Surrogate-model predictions

We ran surrogate r2SCAN+rVV10 on a P6$_3$/mmc Hf(10$\bar{1}$1)/F$\bar{4}$3m AlSb(100) stack (remark: this method failed a lab check: work of separation) and found that its work of separation is 2.51 J/m². When a P$\bar{6}$m2 NbN(10$\bar{1}$0)/P4/mmm FePt(001) stack is calculated with surrogate r2SCAN+rVV10, the work of separation is 3.46 J/m². We ran surrogate r2SCAN+rVV10 on F-43m TiCoSb(110) on F-43m ZnSe(110) and found that its work of separation is 1.94 J/m². We ran surrogate r2SCAN+rVV10 on Pm-3m SmRh(110) on Fm-3m InTe(110) and found that its work of separation is 1.82 J/m². When a Pm$\bar{3}$m Ni$_3$Si(110)/P2$_1$/m V$_2$O$_5$(001) stack is calculated with surrogate r2SCAN+rVV10 (remark: this method failed a lab check: work of separation), the work of separation is 1.93 J/m². When a P6$_3$/mmc Ho(10$\bar{1}$1)/P6$_3$/mmc Tb(10$\bar{1}$1) stack is calculated with surrogate r2SCAN+rVV10, the work of separation is 2.4 J/m². When a Fd$\bar{3}$m HfMo$_2$(100)/I$\bar{4}$2m Cu$_2$CdSiTe$_4$(001) stack is calculated with surrogate r2SCAN+rVV10 (remark: this method failed a lab check: work of separation), the work of separation is 2.67 J/m². We ran surrogate r2SCAN+rVV10 on a Pnma PtSi(100)/Pn$\bar{3}$m Cu$_2$O(111) stack (remark: this method failed a lab check: work of separation) and found that its work of separation is 2.15 J/m². We ran surrogate r2SCAN+rVV10 on a Pm$\bar{3}$n Mo$_3$Si(110)/I4/mmm Ca$_4$Bi$_2$O(001) stack (remark: this method failed a lab check: work of separation) and found that its work of separation is 1.58 J/m². We ran surrogate r2SCAN+rVV10 on a P6$_3$mc Ru$_7$B$_3$(0001)/P$\bar{3}$m1 TiTe$_2$(0001) stack and found that its work of separation is 2.34 J/m². When an I4/mcm Zr$_2$Ni(110)/R$\bar{3}$c Ga$_2$O$_3$(10$\bar{1}$1) stack is calculated with surrogate r2SCAN+rVV10 (remark: this method failed a lab check: work of separation), the work of separation is 3.98 J/m². We ran surrogate r2SCAN+rVV10 on P63/mmc Nd(0001) on Cc Ga2Se3(010) (remark: this method failed a lab check: work of separation) and found that its work of separation is 2.02 J/m².